| crystal | symmetry | method | result |
|---|---|---|---|
| K3Rb3V2Se8 | P312 | ML-r2SCAN+rVV10 | magnetization M 0.000 Bohr magnetons per atom |
| VNb3In2C2 | P3m1 | ML-r2SCAN meta-GGA | imaginary part of the dielectric constant due to interband transitions at 1.5 eV 20.5 |